Neural-network predictions for known or invented materials:

Task: estimate the ML-HSE06 result for antisite copper on the mercury sublattice in CuHgSeH (space group Pmma, no. 51) (remark: further charges may be stable).
Answer: transition level above valence band (0/-1) 0.29 eV

Task: estimate the ML-r2SCAN with HSE06 band edges result for an iodine dopant on a sulfur site in CuHg$_2$GaS$_4$ (space group I-4, no. 82) (remark: further charges may be stable).
Answer: transition level above valence band (0/-1) 1.21 eV

Task: estimate the ML-HSE06 result for a chromium dopant on a calcium site in Ca$_2$Ge$_7$O$_{16}$ (space group P-4b2, no. 117) (remark: further charges may be stable).
Answer: transition level above valence band (0/-1) 4.78 eV

Task: estimate the ML-r2SCAN with HSE06 band edges result for Al on Ge's site in Zn2Ge2AsP3 (space group C2) (remark: further charges may be stable).
Answer: transition level above valence band (0/-1) 0.02 eV

Task: estimate the ML-r2SCAN with HSE06 band edges result for interstitial F in Ba2Sr2Si2O7F2 (space group P21/c) (remark: further charges may be stable).
Answer: transition level above valence band (0/-1) 1.47 eV

Q: What does ML-r2SCAN with HSE06 band edges give for interstitial Cu in LiNbO2 (space group P63/mmc) (remark: further charges may be stable)?
A: The transition level above valence band (0/-1) is 2.13 eV.

Q: What does ML-HSE06 give for a titanium dopant on an indium site in InF$_3$ (space group Pnma, no. 62) (remark: further charges may be stable)?
A: The transition level above valence band (0/-1) is 6.39 eV.

Task: estimate the ML-HSE06 result for a nitrogen dopant on an oxygen site in CaSiO$_3$ (space group Pnma, no. 62) (remark: further charges may be stable).
Answer: transition level above valence band (0/-1) 2.22 eV

Q: What does ML-DD-RSH-CAM give for O vacancy in Lu12TaNb3O28 (space group P212121) (remark: further charges may be stable)?
A: The transition level above valence band (0/-1) is 5.28 eV.

Task: estimate the ML-DD-RSH-CAM result for O vacancy in Tl2TeO4 (space group I4/m) (remark: further charges may be stable).
Answer: transition level above valence band (0/-1) 2.76 eV

Task: estimate the ML-r2SCAN with HSE06 band edges result for a magnesium dopant on a neodymium site in NdMoO$_4$Br (space group P-1, no. 2) (remark: further charges may be stable; 4f levels left out).
Answer: transition level above valence band (0/-1) 1.09 eV

Q: What does ML-HSE06 give for a sulfur dopant on a fluorine site in SrZnF$_4$ (space group I4$_1$/a, no. 88) (remark: further charges may be stable)?
A: The transition level above valence band (0/-1) is 3.90 eV.

Task: estimate the ML-HSE06 result for a carbon dopant on a phosphorus site in ZnInGaSnAs$_2$P$_2$ (space group P-42$_1$m, no. 113) (remark: further charges may be stable).
Answer: transition level above valence band (0/-1) 0.01 eV

Task: estimate the ML-r2SCAN with HSE06 band edges result for a copper dopant on a magnesium site in rock-salt MgO (remark: further charges may be stable).
Answer: transition level above valence band (0/-1) 4.01 eV

Task: estimate the ML-HSE06 result for an aluminum dopant on a germanium site in Cu$_2$CdGeS$_4$ (space group Pmn2$_1$, no. 31) (remark: further charges may be stable).
Answer: transition level above valence band (0/-1) 0.07 eV

Q: What does ML-r2SCAN with HSE06 band edges give for a scandium dopant on a manganese site in BiMnVO$_5$ (space group P2$_1$/c, no. 14) (remark: further charges may be stable)?
A: The transition level above valence band (0/-1) is 3.10 eV.